Estimates from a network trained on simulations for known or invented materials (not simulated directly)

According to ML-DFT (r2SCAN), NiSi2 deposited on Ge (110) has a specific interface energy γi of 0.8 J m-2.

At the ML-DFT (r2SCAN) level, AlPd3 deposited on SiGe (110) shows a specific interface energy γi of 0.0 J m-2.

According to ML-DFT (r2SCAN), TiPdGe deposited on c-BN (110) has a specific interface energy γi of 3.2 J m-2.

At the ML-DFT (r2SCAN) level, ZrRh3 deposited on AlGaN2 (0001) shows a specific interface energy γi of 1.3 J m-2.

At the ML-DFT (r2SCAN) level, LaOs2 deposited on 3C-SiC (100) shows a specific interface energy γi of 1.1 J m-2.

According to ML-DFT (r2SCAN), Au3Cu on Si(110), with segregated As has a specific interface energy γi of 0.5 J m-2.

According to ML-DFT (r2SCAN), Hf deposited on InAs (100) has a specific interface energy γi of -0.7 J m-2.

According to ML-DFT (r2SCAN), Cu2Sb on In2AsP(001) has a specific interface energy γi of 0.5 J m-2.

According to ML-DFT (r2SCAN), TiZn2 on GaN(0001) has a specific interface energy γi of 0.0 J m-2.

According to ML-DFT (r2SCAN), FeCo2Si deposited on diamond (110) has a specific interface energy γi of 4.7 J m-2.

According to ML-DFT (r2SCAN), Yb deposited on CdS (000-1) has a specific interface energy γi of -4.8 J m-2.

According to ML-DFT (r2SCAN), Cr3Si on AlGaN2(10-10) has a specific interface energy γi of 2.7 J m-2.